Values estimated by a neural network for materials that may not exist (not calculations)

Calculations on LiMg$_{2}$N$_{4}$Re (#15) with ML-r²SCAN yield an incompressibility of 96 GPa.
With ML-HSE, we obtain for As$_{6}$NiSn$_{2}$Tl$_{2}$ (#28) an estimated energy band gap of 0.03 eV.
Calculations on MgNi3O4 (Pmn21) with ML-HSE yield a high-frequency dielectric constant of 4.23.
Calculations on the AlGaN$_{2}$(0001)–YRh$_{5}$ interface with ML-r²SCAN with HSE06 band edges (remark: this method failed a lab check) yield an electron barrier height of 1.97 eV.